Approximate values: calculated results with some random noise added.

Density functional theory with approximate r²SCAN puts the energy relative to the main interface site (in place of In, in the interior of InP) for cadmium substituted for gallium or indium at the interface between In0.5Ga0.5As and the InP(001) substrate (1.43×10¹⁴ cm⁻²) at 0.20 eV.
Result for Mn in place of Al or In at the interface of In0.5Al0.5As on InP(001) (1.43×10¹⁴ per cm²), approximate HSE level, energy relative to the main interface site (in place of In, in the first atomic layer of InP): 0.0 eV.
Next is P substituting for Ge or Si at the interface of Ge grown on Si0.25Ge0.75(001) (1.59×10¹⁴ cm⁻²) (remark: the alloy is an ordered stand-in), where approximate r²SCAN puts the energy relative to the main interface site (in place of Ge, in the interior of Ge) at about 0.1 eV.
The approximate r²SCAN energy relative to the main interface site (in place of As, in the second atomic layer of AlAs) for C_As at the AlAs/GaAs(001) interface (1.56×10¹⁴ cm⁻²) is 0.0 eV.
Entry for aluminum substituted for gallium or indium at the interface between In0.25Ga0.75N and the GaN(0001) substrate (2.85×10¹⁴ cm⁻²): approximate r²SCAN energy relative to the main interface site (in place of Ga, in the interior of In0.25Ga0.75N) = about -0.04 eV.
The approximate r²SCAN result for the energy relative to the main interface site (in place of Si, in the first atomic layer of Si0.5Ge0.5) of Te incorporated on Ge or Si sites at the boundary between the Si0.5Ge0.5 layer and the underlying Si(001) (1.69×10¹⁴ cm⁻²) (remark: the alloy is an ordered stand-in) is 0.06 eV.
The entry for zinc substituted for aluminum or gallium at the interface between Al0.25Ga0.75N and the GaN(0001) substrate (2.85×10¹⁴ cm⁻²) records the approximate r²SCAN energy relative to the main interface site (in place of Al, in the interior of Al0.25Ga0.75N) as about 0.08 eV.
In this work, the energy relative to the main interface site (in place of Si, in the second atomic layer of Si0.75Ge0.25) for Te_Ge or Te_Si at the interface between Si and the Si0.75Ge0.25(001) substrate (1.66×10¹⁴ cm⁻²) (remark: the alloy is an ordered stand-in) at the approximate r²SCAN level is about -0.01 eV.
Here the energy relative to the main interface site (in place of Ge, in the interior of Ge) for C in place of Ge or Si at the interface of Ge on Si(110) (1.59×10¹⁴ per cm²) is given by approximate HSE as 0.32 eV.
In approximate r²SCAN, the energy relative to the main interface site (as an interstitial, in the interface) associated with the In0.25Ga0.75N/GaN(0001) heterojunction with an interfacial Cu interstitial (2.85×10¹⁴ cm⁻²) is -0.02 eV.
